# ML estimates for real and hypothetical materials (not simulated directly)

When monoclinic AsCd3Cs3F8Sr in P21/c, No. 14 (T = 300 K) is calculated with ML-r²SCAN, the CV per unit volume is 1.82 MJ/(m³ K).

We ran ML-DD-RSH-CAM on interstitial N in Pa4ON6 in Pnnm (remark: further charges may be stable) and found that its E_CBM - E(0/−) is 1.51 eV.

When Rh(111) on SnO(001) (litharge structure) is calculated with ML-r²SCAN+rVV10 (remark: this method failed a lab check), the contact angle θ is 99 °.

When La2CoTi2C5 in P-1 is calculated with ML-r²SCAN, the abs(P(EF)) is 0.7 %.

We ran ML-r²SCAN on orthorhombic BKLi2O3 in Pmmn, No. 59 and found that its ZPE is 88 meV atom⁻¹.

When monoclinic C6H6F4N2O3 in P21, No. 4 is calculated with ML-r²SCAN+rVV10 and HSE06, the IR intensity of the most intense mode is 2517 km/mol.

We ran ML-r²SCAN shifted to the HSE06 gap on SrTcF6 in R-3m and found that its predicted absorption edge offset above Eg is 0.150 eV.

We ran ML-r²SCAN with spin–orbit coupling on orthorhombic ordered Rb0.4Na0.6F in Ibam, No. 72 and found that its valence-band spin-splitting energy is 0.00 meV.

When B2H3AuN4 in C2/c is calculated with ML-r²SCAN+rVV10 shifted to the HSE06 gap, the real part of the complex refractive index at 589 nm is 2.21.

When monoclinic CuIn8Ta2 in C2/m, No. 12 is calculated with ML-r²SCAN, the imaginary part of the interband dielectric function at 1 eV is 51.6.

We ran ML-r²SCAN on orthorhombic Ag3GaSr4 in Pmm2, No. 25 and found that its light transmittance τv of a 10 nm layer is 47.2 %.

When Mg2IrN2 in I4/mmm is calculated with ML-r²SCAN, the maximum ρλ over the transport axes is 52 ×10⁻¹⁶ Ω m².